We used a machine-learned model to estimate what the named method would give for every value below; these are not calculations or measurements. Some random noise has been added.

Evaluating the interfacial segregation energy for an interstitial Na atom in the interfacial region of W/Ge(111) (remark: an idealized interface) with ML-predicted r2SCAN gives -0.79 eV.
ML-predicted r2SCAN work of separation (relaxed, with the impurity staying on whichever surface gives the lower energy) for Au(001) in contact with Ru-ended caesium chloride-type RuSi(111) across an interface containing O at a coverage of 1/4 ML (remark: not checked against measurements): 1.5 J/m².
Entry for substitutional Cu on the Ge site and Re on the Ge sublattice in adjacent positions in the Ge (Fd-3m) lattice: ML-predicted HSE06 pair stabilization energy (energy saved by combining two neutral defects into a neutral complex) = 0.28 eV.
The ML-predicted HSE06 result for the neutral-pair binding energy (positive when the pair is more stable than its separate neutral parts) of the 1NN complex of Nb at an interstitial site with one Au atom in an interstitial position in α-quartz SiO2 is 3.19 eV.
The best-site segregation energy (interface minus semiconductor interior) for an interface between BeAu and Si(111) containing H at an interstitial site (remark: an idealized interface), according to ML-predicted r2SCAN, is about -0.6 eV.
Modelling Sc(0001) bonded to TaN-ended Ta2N(11-21) (ε-Fe2N structure) with F at 0.45 monolayer coverage in between (remark: this method has passed no lab check, and failed one on pairs that react) with ML-predicted r2SCAN+rVV10, one finds that the separation energy per unit area (after relaxation, impurity kept on the side that minimizes the energy) is about 2.93 J/m2.
For a system consisting of the W(110)/CaF2(111) (fluorite structure) junction incorporating Cl impurities at 1.2e15 cm⁻² (remark: this method failed a lab check: a work of adhesion's change between two substrates), the ML-predicted r2SCAN+rVV10 relaxed separation work (lower of the values for leaving the impurity on the film or on the substrate) is 0.5 J/m2.
We consider the interface between In(101) and TaN-ended Ta2N(11-21) (ε-Fe2N structure) containing Ti impurities at 1.3e15 cm⁻² (remark: this method has passed no lab check, and failed one on pairs that react), for which the ML-predicted r2SCAN+rVV10 relaxed work of separation (impurity left on the energetically preferred surface) is 2.5 J/m2.
In this work, the dopant segregation energy for the Ni2Si/Ge(111) interface with an interstitial Zn atom (remark: an idealized interface) at the ML-predicted r2SCAN level is -2.1 eV.
With exchange and correlation described by ML-predicted r2SCAN, the work of separation for delafossite-type PtCoO2(11-20) coated with Pd(111), with F at an areal density of 9.5 nm^-2 at the boundary (remark: not checked against measurements) is 1.8 J/m².
The ML-predicted HSE06 pair binding strength (energy by which the neutral pair lies below its separate neutral constituents) for Mo at an interstitial site adjacent to Cl substituting for As in zinc-blende GaAs is about 0.66 eV.
Checked the ML-predicted r2SCAN+rVV10 relaxed work of separation (cost per unit area of detaching the film, with the impurity on the more favourable face) for the Cu(111)/Ni2Si(210) (Co2Si structure) boundary decorated with O at a coverage of 0.55 ML (remark: this method has passed no lab check, and failed one on pairs that react) and got 1.30 J/m2.
At the ML-predicted HSE06 level, the pair binding energy for a complex of an interstitial Mn atom and Bi on the Mg sublattice at nearest-neighbour separation in rock-salt MgO (remark: all defects neutral) is 2.3 eV.
